Calculated results with some random noise added

With approximate HSE06, we obtain for Si substituting for Hf paired with interstitial N in monoclinic HfO2 (remark: N_i can rearrange into a lower defect) a binding energy for Si_Hf(+1) + N_i(+3) + h⁺ → Si_Hf–N_i(+5) of 2.79 eV.